Estimates, from a fitted model

# ML-estimated fundamental band gap [electron volts]; ML-estimated average atomic volume [Å³]
YTmCuTe3 0.80 27.6
Ba2MnSO6 (Fm-3m, cubic) 3.95 13.75
GaGd4PS9 2.53 21.6
Na3Pr9B8O27 5.29 12.48
CsFe0.8Co0.2Cl3 2.97 27.4
Ag2.1Zn0.204Hg0.816Ge0.77Si0.2S4 1.97 22.2
Ba3Tl2Sn2Se8 1.73 31.5
InAg3Cl6 3.12 24.2